Estimates for ideal, clean interfaces

## Cu3TaTe4 (110) (P-43m)/As2Se3 (010) (P21/c) interface
ML-r²SCAN+rVV10 results
work of separation: 0.4 J/m²

## Fm-3m HfN(100) on P4/mmm NbIr(110)
ML-r²SCAN+rVV10 results
work of separation: 3.4 J/m²

## Rb2ZnCl4 (001) (Pnma)/CdUO4 (010) (Cmmm) interface
ML-r²SCAN+rVV10 results
work of separation: 0.3 J/m²

## HoHg (100) (Pm-3m)/YGa2 (0001) (P6/mmm) interface
ML-r²SCAN+rVV10 results
work of separation: 2.8 J/m²

## YZn (100) (Pm-3m)/W2C (111) (Pbcn) interface
ML-r²SCAN+rVV10 results
work of separation: 3.9 J/m²

## YbPd (111) (Pm-3m)/YSe (100) (Fm-3m) interface
ML-r²SCAN+rVV10 results
work of separation: 1.8 J/m²

## CuCl (110) (F-43m)/BaMoO4 (101) (I41/a) interface
ML-r²SCAN+rVV10 results
work of separation: 0.3 J/m²

## Sr2Nb5O9 (001) (P4/mmm)/HfRu (100) (Pm-3m) interface
ML-r²SCAN+rVV10 results
work of separation: 2.5 J/m²

## Zr3GeO8 (101) (I-42m)/BaTiF6 (11-20) (R-3m) interface
ML-r²SCAN+rVV10 results
work of separation: 1.2 J/m²

## NiSi2 (111) (Fm-3m)/Cu2CdGeS4 (010) (Pmn21) interface
ML-r²SCAN+rVV10 results
remark: this method failed a lab check: work of separation
work of separation: 1.1 J/m²

## TaSi2 (0001) (P6422)/Fe3Al (110) (Fm-3m) interface
ML-r²SCAN+rVV10 results
work of separation: 4.3 J/m²

## La2BiO2 (103) (I4/mmm)/Na (110) (Im-3m) interface
ML-r²SCAN+rVV10 results
work of separation: 0.7 J/m²